Machine-learning estimates, not calculations

Formula  Method  Remark  Separation work [J/m²]
thorium monotelluride (111) covered by VTc(111)  estimated r²SCAN+rVV10  -  3.65
Fm-3m LaH2(110) on P6/mmm BaAg5(0001)  estimated r²SCAN+rVV10  -  1.18
Pa-3 PdSb2(111) on I-42d CuPN2(100)  estimated r²SCAN+rVV10  this method failed a lab check: work of separation  2.3
calcium scandate (001) covered by La2BiO2(103)  estimated r²SCAN+rVV10  this method failed a lab check: work of separation  1.29